According to ML-DFT (r2SCAN), the Sn_Y + Y_Sn antisite pair in Y3Sn in P6_3/mmc (charge: 0) has a formation energy of a pair of neighbouring anti-site defects of 2.32 eV.

At the ML-DFT (r2SCAN) level, Rh and La on each other's sites in La3RhPt in P21/m (charge: 0) shows a formation energy of a pair of neighbouring anti-site defects of 3.48 eV.